# Properties predicted by machine learning

Calculations on Ge9Se43Si31Te17 glass with ML-r2SCAN with HSE06's shift (remark: a learned potential made the glass; this method failed a lab check) yield an estimated optical band gap Eg from the Tauc plot of 1.7 eV.
With ML-r2SCAN with HSE06's shift, we obtain for non-crystalline Ag72Sb28 (remark: a learned potential made the glass; this method failed a lab check) an estimated optical band gap Eg from the Tauc plot of 1.5 eV.
Calculations on amorphous Al47Si43La5Zr5 oxynitride with 48% N with ML-r2SCAN with HSE06's shift (remark: a learned potential made the glass; this method failed a lab check) yield an estimated optical band gap Eg from the Tauc plot of 4.3 eV.
Calculations on As8Ge31Te61 glass with ML-r2SCAN with HSE06's shift (remark: a learned potential made the glass; this method failed a lab check) yield an estimated optical band gap Eg from the Tauc plot of 0.5 eV.
With ML-r2SCAN with HSE06's shift, we obtain for amorphous B57Zn36W7 oxide (remark: a learned potential made the glass; this method failed a lab check) an estimated optical band gap Eg from the Tauc plot of 4.8 eV.
Calculations on Zr0.82Al0.1Ta0.08O1.99 glass with ML-r2SCAN with HSE06's shift (remark: a learned potential made the glass; this method failed a lab check) yield an estimated optical band gap Eg from the Tauc plot of 5.0 eV.
Calculations on Hf20Se65Te15 glass with ML-r2SCAN with HSE06's shift (remark: a learned potential made the glass; this method failed a lab check) yield an estimated optical band gap Eg from the Tauc plot of 1.4 eV.
With ML-r2SCAN with HSE06's shift, we obtain for amorphous Si39As15Sb6Te40 (remark: a learned potential made the glass; this method failed a lab check) an estimated optical band gap Eg from the Tauc plot of 1.0 eV.
Calculations on Si0.47La0.38Mg0.15OxNy glass (N/(N+O) = 0.18) with ML-r2SCAN with HSE06's shift (remark: a learned potential made the glass; this method failed a lab check) yield an estimated optical band gap Eg from the Tauc plot of 4.8 eV.
Calculations on Ge4Sb33Te63 glass with ML-r2SCAN with HSE06's shift (remark: a learned potential made the glass; this method failed a lab check) yield an estimated optical band gap Eg from the Tauc plot of 0.6 eV.
With ML-r2SCAN with HSE06's shift, we obtain for Si0.57Hf0.27Li0.16O1.76 glass (remark: a learned potential made the glass; this method failed a lab check) an estimated optical band gap Eg from the Tauc plot of 6.3 eV.
With ML-r2SCAN with HSE06's shift, we obtain for amorphous Ti86Ta11Zr3 oxide (remark: a learned potential made the glass; this method failed a lab check) an estimated optical band gap Eg from the Tauc plot of 4.0 eV.